Estimated by a model fitted to DFT

Task: estimate the ML-predicted r2SCAN+rVV10 result for RuB2(110) deposited on Si(100) (remark: this method failed a lab check: work of separation).
Answer: work of separation 2.37 J m-2

Task: estimate the ML-predicted r2SCAN+rVV10 result for ThSe(100) deposited on Cd(10-11).
Answer: work of separation 1.41 J m-2

Q: What does ML-predicted r2SCAN+rVV10 give for Sn(110) deposited on ZrPtGe(100)?
A: The work of separation is 2.6 J m-2.

Q: What does ML-predicted r2SCAN+rVV10 give for ZnAl2Se4(100) deposited on ZnO(11-20)?
A: The work of separation is 0.45 J m-2.

Q: What does ML-predicted r2SCAN+rVV10 give for P4/mmm FePt(001) on Pm-3m Ti3AlN(110)?
A: The work of separation is 5.04 J m-2.

Task: estimate the ML-predicted r2SCAN+rVV10 result for CrO2(100) deposited on VTc(111).
Answer: work of separation 3.19 J m-2

Q: What does ML-predicted r2SCAN+rVV10 give for P42/n Zr3Si(100) on Pm-3m LaAlO3(110) (remark: this method failed a lab check: work of separation)?
A: The work of separation is 2.26 J m-2.

Task: estimate the ML-predicted r2SCAN+rVV10 result for Cc Ga2Se3(010) on I4/mcm TlInSe2(110).
Answer: work of separation 0.87 J m-2

Q: What does ML-predicted r2SCAN+rVV10 give for FePt(001) deposited on ZrIr3(100)?
A: The work of separation is 6.83 J m-2.

Task: estimate the ML-predicted r2SCAN+rVV10 result for ZnO(10-10) deposited on BaTe2(112).
Answer: work of separation 0.9 J m-2

Q: What does ML-predicted r2SCAN+rVV10 give for NbRuSb(100) deposited on Rb2CaH4(001)?
A: The work of separation is 0.85 J m-2.

Q: What does ML-predicted r2SCAN+rVV10 give for I4/m Nb4N5(100) on R32 Ni3Se2(10-11)?
A: The work of separation is 1.48 J m-2.

Task: estimate the ML-predicted r2SCAN+rVV10 result for InP(110) deposited on BeTe(110).
Answer: work of separation 1.5 J m-2

Task: estimate the ML-predicted r2SCAN+rVV10 result for LaRh2(111) deposited on CuNbO3(021) (remark: this method failed a lab check: work of separation).
Answer: work of separation 2.03 J m-2

Task: estimate the ML-predicted r2SCAN+rVV10 result for Ir2Si(001) deposited on Ir2P(111).
Answer: work of separation 3.47 J m-2

Q: What does ML-predicted r2SCAN+rVV10 give for InP(110) deposited on PbS(100)?
A: The work of separation is 0.4 J m-2.